Estimated by a model fitted to DFT

rutile SnO2 (P42/mnm), Be on Sn's site next to Sc on Sn's site by ML-estimated hybrid DFT (HSE06) -> binding energy (positive if they attract) (Fermi level at mid-gap) 0.5 eV
α-Al$_{2}$O$_{3}$, Re-Ca pair (Re$_{Al}$–Ca$_{Al}$) by ML-estimated hybrid DFT (HSE06) (remark: shallow levels aren't counted) -> transition level above valence band (+3/+2) 0.9 eV
monoclinic O$_{2}$Zr, Sb-Mn pair (Sb$_{Zr}$–Mn$_{Zr}$) by ML-estimated hybrid DFT (HSE06) (remark: shallow levels aren't counted) -> transition level above valence band (0/-1) 2.64 eV
β-Ga$_{2}$O$_{3}$ (C2/m, monoclinic), Ti-Br pair (Ti$_{Ga}$–Br$_{O}$) by surrogate hybrid DFT (HSE06) (remark: shallow levels aren't counted) -> transition level above valence band (+2/+1) 2.95 eV
4H-SiC (P63mc), N on Si's site next to interstitial H by estimated hybrid DFT (HSE06) -> binding energy (positive if they attract) (Fermi level at mid-gap) 1.97 eV
monoclinic HfO$_{2}$, Ni-N pair (Ni$_{i}$–N$_{O}$) by estimated hybrid DFT (HSE06) -> binding energy (positive if they attract) (N_O(+2) + Ni_i(+2) → N_O–Ni_i(+4)) -0.44 eV
HfZrO4 (Pc), Ag on Zr's site next to Sr on Hf's site, an ordered alloy by ML-estimated hybrid DFT (HSE06) (remark: shallow levels aren't counted) -> transition level above valence band (-4/-5) 2.25 eV
zinc-blende SeZn (F$\bar{4}$3m, cubic), Co hopping between interstitial positions, +1 charge state by surrogate DFT (r2SCAN) -> migration barrier 0.44 eV
wurtzite GaN (P63mc), Be on Ga's site next to interstitial Na by ML-estimated hybrid DFT (HSE06) -> binding energy (positive if they attract) (Be_Ga(-1) + Na_i(+1) → Be_Ga–Na_i(0)) 0.85 eV
rutile GeO$_{2}$ (P4$_{2}$/mnm, tetragonal), Co-vacancy pair (Co$_{i}$–Vac$_{O}$) by surrogate hybrid DFT (HSE06) -> binding energy (positive if they attract) (Fermi level at the conduction band's bottom) 1.17 eV
N$_{2}$OSi$_{2}$ (Cmc2$_{1}$, orthorhombic), Zr-Mn pair (Zr$_{Si}$–Mn$_{Si}$) by ML-estimated hybrid DFT (HSE06) (remark: shallow levels aren't counted) -> transition level above valence band (-1/-2) 4.16 eV
InGaZnO4 (P2/m), Mg on Zn's site next to Y on Ga's site, an ordered alloy by estimated hybrid DFT (HSE06) (remark: shallow levels aren't counted) -> transition level above valence band (+1/0) 0.08 eV
ZnTe (F-43m), Mg migration by the vacancy mechanism, zinc-blende, on Zn's site, paired with a vacancy of Zn, charge -2 by ML-predicted DFT (r2SCAN) -> migration barrier 1.29 eV
bulk 2H-MoS$_{2}$ (P6$_{3}$/mmc, hexagonal), Be hopping between interstitial positions, neutral by estimated DFT (r2SCAN) -> migration barrier 0.96 eV
cubic diamond (C), B-vacancy complex (Vac$_{C}$–B$_{C}$) by ML-estimated hybrid DFT (HSE06) -> binding energy (positive if they attract) (B_C(-1) + v_C(-1) → B_C–v_C(-2)) 1.28 eV
diamond-cubic Ge (Fd-3m), Te on Ge's site next to Te on Ge's site by surrogate hybrid DFT (HSE06) -> binding energy (positive if they attract) (between neutral defects) -0.13 eV
h-BN, Cu-Mg pair (Cu$_{i}$–Mg$_{B}$) by surrogate hybrid DFT (HSE06) -> binding energy (positive if they attract) (Mg_B(-1) + Cu_i(+1) → Mg_B–Cu_i(0)) 2.31 eV
c-In$_{2}$O$_{3}$, Cr-vacancy pair (Cr$_{i}$–Vac$_{O}$) by ML-estimated hybrid DFT (HSE06) (remark: shallow levels aren't counted) -> transition level above valence band (+5/+4) 0.82 eV
beta-N$_{4}$Si$_{3}$, Sn-As pair (Sn$_{Si}$–As$_{N}$) by ML-estimated hybrid DFT (HSE06) (remark: shallow levels aren't counted) -> transition level below conduction band (0/-2) 1.8 eV
α-quartz O$_{2}$Si, Na-P pair (Na$_{i}$–P$_{O}$) by estimated hybrid DFT (HSE06) (remark: shallow levels aren't counted) -> transition level above valence band (+2/+1) 1.65 eV
tetragonal O$_{3}$SrTi, defect pair of interstitial vanadium and substitutional Na on the Sr site by surrogate hybrid DFT (HSE06) -> binding energy (positive if they attract) (Fermi level at the conduction band's bottom) 0.14 eV